## Hf3Ga6SiO17 [P-1], O vacancy
ML-r²SCAN with HSE06 band edges results
remark: further charges may be stable
transition level above valence band (+1/0): 3.18 eV

## CaHf7Te2Se8 [P1]
ML-r²SCAN+D4 results
bulk modulus: 77 GPa